BaSr2Al2As4 [C2/m] by ML-r2SCAN+rVV10 shifted to the HSE06 gap -> estimated onset energy in excess of the band gap E_g 0.492 eV